Estimates, from a fitted model

Each compound, then its ML-estimated thermal conductivity [W/(m K)]
SrSnAs2 (I-42d) is 1.9
Si3Bi2O9 is 2.4
Lu2SnS5 is 1.5
OCoSb is 6.3
PrIr4Sb12 is 3.1
YbZn2Bi2 is 1.9
In2Pd (Fddd) is 63
Zn1.642Li14.778Si4 is 6.6